Values estimated by a neural network for known or invented materials.

ML-DFT (r2SCAN) gives Ca$_{2}$CuSi$_{2}$ in C2/m, monoclinic a shear modulus of 44 GPa.